Neural-network predictions for known or invented materials (not simulated directly).

We ran ML-r2SCAN+rVV10 with HSE06 band edges on V(110) on a Ga$_2$O$_3$(100) (β-gallia type) substrate and found that its n-type Schottky barrier height is 0.11 eV.

When amorphous S$_{78}$Ge$_{14}$Si$_8$ is calculated with an ML model of a learned potential, the mass density (ρ) is 2.03 g/cm^3.